ML estimates for possibly hypothetical materials (not calculations).

Calculations on amorphous aluminum magnesium barium oxide (Mg/(Al+Mg+Ba) = 0.25, Ba/(Al+Mg+Ba) = 0.09) with ML-r2SCAN with HSE06's shift (remark: a learned potential made the glass; this method failed a lab check) yield an estimated Tauc gap of 5.3 eV.
With ML-r2SCAN with HSE06's shift, we obtain for amorphous Ge-Se-Te (37 at.% Se and 19 at.% Te, balance Ge) (remark: a learned potential made the glass; this method failed a lab check) an estimated Tauc gap of 0.7 eV.
With ML-r2SCAN with HSE06's shift, we obtain for amorphous niobium magnesium oxide (Nb0.86Mg0.14O2.29) (remark: a learned potential made the glass; this method failed a lab check) an estimated Tauc gap of 4.2 eV.
With ML-r2SCAN with HSE06's shift, we obtain for amorphous lanthanum silicon oxide (Si/(La+Si) = 0.29) (remark: a learned potential made the glass; this method failed a lab check) an estimated Tauc gap of 5.6 eV.
Calculations on amorphous silicon aluminum calcium oxide (Al/(Si+Al+Ca) = 0.18, Ca/(Si+Al+Ca) = 0.11) with ML-r2SCAN with HSE06's shift (remark: a learned potential made the glass; this method failed a lab check) yield an estimated Tauc gap of 7.0 eV.
With ML-r2SCAN with HSE06's shift, we obtain for amorphous TiNbON (33.5 at.% Ti, 4.6 at.% Nb, 29.1 at.% O and 32.8 at.% N) (remark: a learned potential made the glass; this method failed a lab check) an estimated Tauc gap of 2.8 eV.
Calculations on amorphous Si-Ge-Al (32 at.% Ge and 28 at.% Al, balance Si) with ML-r2SCAN with HSE06's shift (remark: a learned potential made the glass; this method failed a lab check) yield an estimated Tauc gap of 1.3 eV.
Calculations on amorphous Fe73La27 oxide with ML-r2SCAN with HSE06's shift (remark: a learned potential made the glass; this method failed a lab check) yield an estimated Tauc gap of 4.1 eV.
Calculations on amorphous silicon sodium boron titanium oxide (Na/(Si+Na+B+Ti) = 0.33, B/(Si+Na+B+Ti) = 0.27, Ti/(Si+Na+B+Ti) = 0.05) with ML-r2SCAN with HSE06's shift (remark: a learned potential made the glass; this method failed a lab check) yield an estimated Tauc gap of 4.7 eV.
Calculations on amorphous germanium tantalum oxide (Ge0.96Ta0.04O2.02) with ML-r2SCAN with HSE06's shift (remark: a learned potential made the glass; this method failed a lab check) yield an estimated Tauc gap of 5.0 eV.
Calculations on amorphous Zn30Se50Ti20 with ML-r2SCAN with HSE06's shift (remark: a learned potential made the glass; this method failed a lab check) yield an estimated Tauc gap of 2.0 eV.
With ML-r2SCAN with HSE06's shift, we obtain for amorphous Te-Sb-Hf (43 at.% Sb and 11 at.% Hf, balance Te) (remark: a learned potential made the glass; this method failed a lab check) an estimated Tauc gap of 0.7 eV.
Calculations on amorphous SiLaON (34.2 at.% Si, 3.4 at.% La, 40.6 at.% O and 21.9 at.% N) with ML-r2SCAN with HSE06's shift (remark: a learned potential made the glass; this method failed a lab check) yield an estimated Tauc gap of 5.2 eV.
With ML-r2SCAN with HSE06's shift, we obtain for amorphous Se-Te-Ge (14 at.% Te and 7 at.% Ge, balance Se) (remark: a learned potential made the glass; this method failed a lab check) an estimated Tauc gap of 1.3 eV.
With ML-r2SCAN with HSE06's shift, we obtain for amorphous silicon bismuth oxide (Si0.77Bi0.23O1.885) (remark: a learned potential made the glass; this method failed a lab check) an estimated Tauc gap of 4.8 eV.
Calculations on amorphous hafnium yttrium oxide (Y/(Hf+Y) = 0.25) with ML-r2SCAN with HSE06's shift (remark: a learned potential made the glass; this method failed a lab check) yield an estimated Tauc gap of 5.5 eV.
Calculations on amorphous niobium lanthanum oxide (La/(Nb+La) = 0.31) with ML-r2SCAN with HSE06's shift (remark: a learned potential made the glass; this method failed a lab check) yield an estimated Tauc gap of 4.4 eV.
Calculations on amorphous niobium tantalum zirconium oxide (Ta/(Nb+Ta+Zr) = 0.31, Zr/(Nb+Ta+Zr) = 0.18) with ML-r2SCAN with HSE06's shift (remark: a learned potential made the glass; this method failed a lab check) yield an estimated Tauc gap of 4.3 eV.
With ML-r2SCAN with HSE06's shift, we obtain for amorphous silicon yttrium oxide (Si0.79Y0.21O1.895) (remark: a learned potential made the glass; this method failed a lab check) an estimated Tauc gap of 6.6 eV.
Calculations on amorphous lanthanum silicon hafnium aluminum oxide (Si/(La+Si+Hf+Al) = 0.26, Hf/(La+Si+Hf+Al) = 0.13, Al/(La+Si+Hf+Al) = 0.03) with ML-r2SCAN with HSE06's shift (remark: a learned potential made the glass; this method failed a lab check) yield an estimated Tauc gap of 5.7 eV.
With ML-r2SCAN with HSE06's shift, we obtain for amorphous Si67Ca20W13 oxynitride with 59% N (remark: a learned potential made the glass; this method failed a lab check) an estimated Tauc gap of 3.8 eV.
With ML-r2SCAN with HSE06's shift, we obtain for amorphous Sb-Se-As (39 at.% Se and 18 at.% As, balance Sb) (remark: a learned potential made the glass; this method failed a lab check) an estimated Tauc gap of 0.8 eV.
Calculations on amorphous titanium strontium oxide (Sr/(Ti+Sr) = 0.4) with ML-r2SCAN with HSE06's shift (remark: a learned potential made the glass; this method failed a lab check) yield an estimated Tauc gap of 4.5 eV.
With ML-r2SCAN with HSE06's shift, we obtain for amorphous P-Te-Sb (29 at.% Te and 6 at.% Sb, balance P) (remark: a learned potential made the glass; this method failed a lab check) an estimated Tauc gap of 0.6 eV.
With ML-r2SCAN with HSE06's shift, we obtain for amorphous Ga40Si27Al26Mg7 oxide (remark: a learned potential made the glass; this method failed a lab check) an estimated Tauc gap of 4.4 eV.
Calculations on amorphous zirconium barium hafnium aluminum oxide (Zr0.76Ba0.11Hf0.1Al0.03O1.875) with ML-r2SCAN with HSE06's shift (remark: a learned potential made the glass; this method failed a lab check) yield an estimated Tauc gap of 5.2 eV.
Calculations on amorphous Hf72Ta20Ti8 oxide with ML-r2SCAN with HSE06's shift (remark: a learned potential made the glass; this method failed a lab check) yield an estimated Tauc gap of 4.6 eV.
Calculations on amorphous hafnium tantalum silicon oxide (Ta/(Hf+Ta+Si) = 0.31, Si/(Hf+Ta+Si) = 0.11) with ML-r2SCAN with HSE06's shift (remark: a learned potential made the glass; this method failed a lab check) yield an estimated Tauc gap of 5.0 eV.
Calculations on amorphous tin indium tungsten zinc oxide (In/(Sn+In+W+Zn) = 0.2, W/(Sn+In+W+Zn) = 0.17, Zn/(Sn+In+W+Zn) = 0.06) with ML-r2SCAN with HSE06's shift (remark: a learned potential made the glass; this method failed a lab check) yield an estimated Tauc gap of 3.2 eV.
Calculations on amorphous Se-Sb-As (24 at.% Sb and 9 at.% As, balance Se) with ML-r2SCAN with HSE06's shift (remark: a learned potential made the glass; this method failed a lab check) yield an estimated Tauc gap of 1.3 eV.
With ML-r2SCAN with HSE06's shift, we obtain for amorphous germanium aluminum yttrium oxide (Al/(Ge+Al+Y) = 0.34, Y/(Ge+Al+Y) = 0.21) (remark: a learned potential made the glass; this method failed a lab check) an estimated Tauc gap of 4.8 eV.
With ML-r2SCAN with HSE06's shift, we obtain for amorphous germanium gallium zinc tungsten oxide (Ga/(Ge+Ga+Zn+W) = 0.32, Zn/(Ge+Ga+Zn+W) = 0.19, W/(Ge+Ga+Zn+W) = 0.17) (remark: a learned potential made the glass; this method failed a lab check) an estimated Tauc gap of 4.2 eV.